Surrogate-model predictions

With ML-estimated r2SCAN+rVV10, we obtain for a film of AlB2-type YSi₂(101̄1) on BaZnF₄(110) (remark: this method failed a lab check: work of separation) an interfacial work of separation of 0.97 J/m^2.

Calculations on a film of Cr₂AlC(101̄0) on LaS(100) with ML-estimated r2SCAN+rVV10 yield an interfacial work of separation of 1.11 J/m^2.

Calculations on Pa-3 PdAs2(100) on P4/nmm NaMgAs(001) with ML-estimated r2SCAN+rVV10 (remark: this method failed a lab check: work of separation) yield an interfacial work of separation of 0.57 J/m^2.

With ML-estimated r2SCAN+rVV10, we obtain for Cmcm ScGe2(010) on I41/a SrMoO4(001) (remark: this method failed a lab check: work of separation) an interfacial work of separation of 1.48 J/m^2.

Calculations on a film of AgLaOS(001) on PbI₂(0001) [4H polytype] with ML-estimated r2SCAN+rVV10 yield an interfacial work of separation of 0.48 J/m^2.

With ML-estimated r2SCAN+rVV10, we obtain for a film of NiB(010) on NiS(112̄0) an interfacial work of separation of 1.69 J/m^2.

Calculations on a film of LaSn₃(110) on SrCN₂(011̄2) with ML-estimated r2SCAN+rVV10 (remark: this method failed a lab check: work of separation) yield an interfacial work of separation of 0.69 J/m^2.

Calculations on a film of Fe₃Al₂Si₄(001) on Ir₄Si₅(001) with ML-estimated r2SCAN+rVV10 yield an interfacial work of separation of 3.97 J/m^2.

Calculations on a film of In(110) on LaOBr(001) with ML-estimated r2SCAN+rVV10 (remark: this method failed a lab check: work of separation) yield an interfacial work of separation of 0.24 J/m^2.

With ML-estimated r2SCAN+rVV10, we obtain for a film of TaN(112̄0) [P6̄2m] on SrMg₂N₂(101̄1) (remark: this method failed a lab check: work of separation) an interfacial work of separation of 1.36 J/m^2.

Calculations on a film of CoSn₂(110) on hexagonal Co(101̄1) with ML-estimated r2SCAN+rVV10 yield an interfacial work of separation of 2.96 J/m^2.

With ML-estimated r2SCAN+rVV10, we obtain for a film of Sr(101̄0) on CuGaO₂(011̄2) (remark: this method failed a lab check: work of separation) an interfacial work of separation of 1.66 J/m^2.

With ML-estimated r2SCAN+rVV10, we obtain for a film of LiPb(101̄1) on B(011̄2) (remark: this method failed a lab check: work of separation) an interfacial work of separation of 2.38 J/m^2.

Calculations on Im-3m Fe(110) on Pnma ZrPtGe(001) with ML-estimated r2SCAN+rVV10 yield an interfacial work of separation of 3.75 J/m^2.

With ML-estimated r2SCAN+rVV10, we obtain for I4/mcm Mo2B(001) on P4/nmm CaHCl(001) (remark: this method failed a lab check: work of separation) an interfacial work of separation of 0.57 J/m^2.

With ML-estimated r2SCAN+rVV10, we obtain for a film of CaMg₂As₂(0001) on SrCuAs(0001) an interfacial work of separation of 1.18 J/m^2.

With ML-estimated r2SCAN+rVV10, we obtain for a film of monoclinic MoO₂(101̄) on Fe(110) an interfacial work of separation of 2.64 J/m^2.

With ML-estimated r2SCAN+rVV10, we obtain for a film of ZnF₂(101) on La₂Pd₂O₅(110) an interfacial work of separation of 1.65 J/m^2.

Calculations on I4/mmm TiGa3(112) on Pm-3m Ti3AlN(100) with ML-estimated r2SCAN+rVV10 yield an interfacial work of separation of 2.76 J/m^2.

Calculations on a film of Ti₅Si₄(101) on Zr₂Si(001) with ML-estimated r2SCAN+rVV10 yield an interfacial work of separation of 4.05 J/m^2.

Calculations on a film of HgIn(011̄2) on SnSe₂(0001) with ML-estimated r2SCAN+rVV10 (remark: this method failed a lab check: work of separation) yield an interfacial work of separation of 0.74 J/m^2.

Calculations on Pm-3m TbHg(110) on P6/mmm ZrB2(11-20) with ML-estimated r2SCAN+rVV10 yield an interfacial work of separation of 3.21 J/m^2.

With ML-estimated r2SCAN+rVV10, we obtain for a film of Cs₂PtC₂(101̄0) on AlGaN₂(100) [wurtzite (11-20)] an interfacial work of separation of 0.61 J/m^2.

Calculations on a film of In(110) on LaPt₂(110) with ML-estimated r2SCAN+rVV10 yield an interfacial work of separation of 2.24 J/m^2.